# Predictions of a model fitted to DFT for possibly hypothetical materials

| Crystal | Symmetry | Functional | Remark | Result |
|---|---|---|---|---|
| MgSeTe (Te fraction 0.125)/InP heterojunction (substrate: In0.4375Al0.5625As(001)) | - | ML-HSE06 + spin-orbit coupling | this method failed a lab check | Ev(MgSe0.875Te0.125) - Ev(InP) -0.87 eV |
| MgAl5O9I | P-1 | ML-r²SCAN+U | - | hole effective mass mp* 2.99 mₑ |
| melt-quenched amorphous Ta-P-B-Zr-O (cation ratio Ta:P:B:Zr = 68:19:8:5) | - | ML-r²SCAN+rVV10 | a learned potential made the glass | formation energy per atom -2.90 eV/atom |
| LaMgAu4Sn2 | R-3m | ML-r2SCAN meta-GGA | - | Drude plasma energy ħΩ_p 4.71 eV |